Formula; Symmetry; System; Theory; Result
K2Ga2As2O; C2/m; -; ML-r2SCAN+rVV10 shifted to the HSE06 gap; ideal solar cell efficiency η (thickness L = 0.5 μm, direct absorption) 18 %
Sc3Se; Pm-3m; -; ML-r2SCAN meta-GGA; color coordinate L* 74
CaLuGa4Ru4; P-1; -; ML-r2SCAN meta-GGA; imaginary dielectric function ε2 (interband only) at 1.25 eV 29
Pb2CrTaO6; Fm-3m; at 300 K; ML-r2SCAN+U; median lifetime of the phonons responsible for heat conduction 3.6 ps